Approximate values: calculated results with some random noise added.

Approximate r²SCAN puts the segregation energy per defect for a Σ9(114) CSL boundary in Mo with C inserted interstitially at site 1 at about -3.21 eV.
System: the Ru (21-30) GB with a vacancy at the compressed site; functional: approximate r²SCAN; segregation energy per defect: about -2.5 eV.
Checked the approximate r2SCAN (VASP, grain ang: 14, mesh ang: 42, relaxed ang: 9) segregation energy per defect for a Σ11(113) grain boundary in cobalt with phosphorus replacing the host atom at the most spacious site and got about -0.15 eV.
Within approximate r2SCAN (Ansatz, on a learned potential's structure, mesh ang: 32), the segregation energy per defect for a Σ17(530) copper grain boundary with sulfur replacing the host atom at the roomy site comes to -0.40 eV.
The approximate r2SCAN (VASP, on a learned potential's structure, mesh ang: 32) prediction for the segregation energy per defect of a Σ17(530) tungsten grain boundary with fluorine in interstice 1, sulfur in interstice 3 and the host atom at the small-volume site removed is -3.0 eV.
The table lists the approximate HSE06 (Ansatz, on a learned potential's structure, mesh ang: 32) segregation energy per defect for Cu Σ3(111) with O_Cu at the tight GB site (7× cell) as about 0.2 eV.
At the approximate LDA (Quantum ESPRESSO, on a learned potential's structure, mesh ang: 32) level, the segregation energy per defect for a Σ3(112) grain boundary in Mo with S for its roomy atom is about -1.24 eV.
The approximate LDA (VASP, on a learned potential's structure, mesh ang: 32) result for the segregation energy per defect of a Σ11(113) grain boundary in Ir with O in hole 3 is -1.03 eV.
For a Σ3(111) grain boundary in Cu with O in hole 1 and its roomy atom taken out and S for its tight atom, in a 4-fold cell, the segregation energy per defect expected from approximate r2SCAN (Ansatz, on a learned potential's structure, mesh ang: 32) is -0.89 eV.
If approximate r2SCAN (Ansatz, relaxing) is used for a Σ3 twist (110) grain boundary in Mo with S in hole 1 and its roomy atom taken out and its tight atom taken out, the resulting segregation energy per defect is about -1.97 eV.
